Estimated by a model fitted to DFT

Task: estimate the estimated r2SCAN+rVV10 result for a Mo2GaC(0001) (P6_3/mmc)/ZnS(100) (F-43m) stack (remark: this method failed a lab check: work of separation).
Answer: work of separation 2.8 J/m²

Q: What does estimated r2SCAN+rVV10 give for R-3m Bi3Se4(0001) on Pnma Co2Si(101)?
A: The work of separation is 2.1 J/m².

Q: What does estimated r2SCAN+rVV10 give for Pmmn Cu3Al(001) on P-3m1 Cs2PtC2(10-10) (remark: this method failed a lab check: work of separation)?
A: The work of separation is 0.6 J/m².

Task: estimate the estimated r2SCAN+rVV10 result for an In(101) (I4/mmm)/Nb5Te4(110) (I4/m) stack.
Answer: work of separation 0.8 J/m²

Task: estimate the estimated r2SCAN+rVV10 result for a BaNiF6(10-10) (R-3m)/AgTcO4(112) (I4_1/a) stack.
Answer: work of separation 0.5 J/m²

Q: What does estimated r2SCAN+rVV10 give for the Mo(110)–C54-type TiSi2(111) interface (remark: this method has passed no lab check, and failed one on pairs that react)?
A: The work of separation is 3.8 J/m².

Q: What does estimated r2SCAN+rVV10 give for W(110) on HfO2(111) (baddeleyite structure) (remark: this method failed a lab check: a work of adhesion's change between two substrates)?
A: The work of separation is 2 J/m².

Task: estimate the estimated r2SCAN+rVV10 result for a Nb2B3(010) (Cmcm)/NaI(100) (Fm-3m) stack (remark: this method failed a lab check: work of separation).
Answer: work of separation 0.7 J/m²